| compound | symmetry | system | functional | remark | result |
|---|---|---|---|---|---|
| SrCa(CO3)2 | Pmc21, orthorhombic | lanthanum dopant on a calcium site, at the defect's most favorable μ limit | ML-r2SCAN with HSE06 band edges | further charges may be stable | formation energy with Fermi level in mid gap 0.38 eV |
| Mg4GeB2Ir5Pb | P4/mbm | - | ML-DFT (r2SCAN) | - | formation energy -0.48 eV per atom |
| TlV2S4 (thallium vanadium sulfide) | P21/m, monoclinic | - | ML-DFT (r2SCAN) | - | shear modulus 21.0 GPa |
| NdYB2N4 | C2, monoclinic | - | ML-hybrid DFT (HSE06) | without LO-TO splitting | highest zone-center phonon 1356 cm⁻¹ |
| TaN (10-10) (P-6m2)/Pr (0001) interface | - | - | ML-r2SCAN+rVV10 | this method failed a lab check | work of separation 2.87 J/m² |
| CrSi11O25(001) slab | C2, monoclinic | - | ML-DFT (r2SCAN) | - | surface energy 1.41 J/m² |
| junction between β-Ga2O3 and β-Al0.25In0.5Ga1.25O3, coherently strained to (010)-oriented β-Al1.25Ga0.75O3 | - | - | an ML model of a dielectric-dependent hybrid + spin-orbit coupling | this method failed a lab check | hole barrier from the first layer into the second -0.23 eV |
| Ca-Pt-Cd compound Ca2PtCd | P21/m, monoclinic | (10-2) facet | ML-DFT (r2SCAN) | - | work function 2.94 eV |
| sphalerite ZnTe(001) slab | - | from the bulk band edges | ML-DFT (r2SCAN) | - | ionization energy 5.16 eV |
| ThP2O6F2 | P-3m1 | - | ML-r2SCAN+rVV10 | - | formation energy -3.13 eV per atom |
| amorphous SiO2/HfO2 stack with an oxide layer whose cations are 75% terbium and 25% phosphorus | - | - | ML-DFT (r2SCAN) | a learned potential made the glass; this method failed a lab check; the HfO2 is largely crystalline | threshold shift -0.359 V |
| P-4m2 InGaP2(112) [zincblende (110)] on Fm-3m MgO(100) | - | - | ML-r2SCAN+rVV10 | this method failed a lab check | work of separation 0.38 J/m² |
| K6AlP3 | P21/m | - | ML-r2SCAN+rVV10 | - | electron effective mass 0.29 electron masses |
| Nb2Mn3As4 | P21/c | (001) surface | ML-DFT (r2SCAN) | - | surface energy 1.01 J/m² |
| Tb2PtGe2 (terbium platinum germanide) | C2/m, monoclinic | (010) facet | ML-RPBE | - | adsorption energy of H by RPBE -0.46 eV |
| amorphous Ge57Zr17Si26 | - | - | ML-r2SCAN+rVV10 | a learned potential made the glass | formation energy 0.01 eV/atom |
| YbCd4O(BO3)3(001) slab | C2/m, monoclinic | from the bulk band edges | ML-hybrid DFT (HSE06) | - | ionization energy 6.86 eV |
| BaMg2Te3 (barium magnesium telluride) | Immm, orthorhombic | lithium dopant on a magnesium site, at the defect's most favorable μ limit | ML-r2SCAN with HSE06 band edges | further charges may be stable | formation energy with Fermi level in mid gap -0.16 eV |
| La-Co compound La5Co | C2/m, monoclinic | (100) facet | ML-r2SCAN+rVV10 | - | surface energy 0.78 J/m² |
| Nb8V3Co3C9 | P21/m | - | ML-DFT (r2SCAN) | - | estimated band gap 0.00 eV |
| Ca4LaO(BO3)3 | Cm, monoclinic | bromine dopant on an oxygen site | ML-r2SCAN with HSE06 band edges | further charges may be stable | transition level above valence band (+1/0) 4.96 eV |
| SrMgSi2As4(100) slab | I-4, tetragonal | from the bulk band edges | ML-hybrid DFT (HSE06) | - | ionization energy 5.01 eV |
| Ti in Pt at 650 K | - | - | ML-DFT (r2SCAN) | - | free energy of segregation to grain boundaries 0.02 eV |
| Ag2GdF5 (silver gadolinium fluoride) | Immm, orthorhombic | for T = 300 K | ML-DFT (r2SCAN) | - | isotopically pure lattice thermal conductivity 1.45 W/(m K) |
| melt-quenched amorphous silicon aluminum magnesium lanthanum oxynitride (Al/(Si+Al+Mg+La) = 0.27, Mg/(Si+Al+Mg+La) = 0.21, La/(Si+Al+Mg+La) = 0.16, N/(N+O) = 0.08) | - | - | ML-r2SCAN with HSE06's shift | a learned potential made the glass; this method failed a lab check | estimated Tauc gap 5.76 eV |
| YTaOsPtSb2 | Pmn21, orthorhombic | - | ML-DFT (r2SCAN) | without LO-TO splitting | highest zone-center phonon 231 cm⁻¹ |
| ML antimonene/CuZn (110) | - | - | ML-r2SCAN+rVV10 with HSE06 band edges | this method failed a lab check | electron barrier 0.62 eV |
| CdAl31As31Po | R3m | - | ML-hybrid DFT (HSE06) | - | estimated band gap 1.79 eV |
| Mo-Mn-Y compound MoMnY2 | P4/mmm, tetragonal | - | ML-DFT (r2SCAN) | - | plasma frequency 3.37 eV |
| Co2MnGe (110) on top of Zr3GeO8 (103) | - | - | ML-r2SCAN+rVV10 with HSE06 band edges | this method failed a lab check | electron barrier 2.15 eV |
| WMo2O6 (tungsten molybdenum oxide) | P321, trigonal | - | ML-r2SCAN+U | - | formation energy -2.07 eV per atom |
| MoB on β-Ga2O3 (-201) | - | - | ML-r2SCAN with HSE06 band edges | this method failed a lab check | electron barrier 0.07 eV |